Surrogate-model predictions for possibly hypothetical materials (not simulated directly)

1. ScBiSbIr2Rh2 (space group Pm, no. 6): ML-r²SCAN B0 176 GPa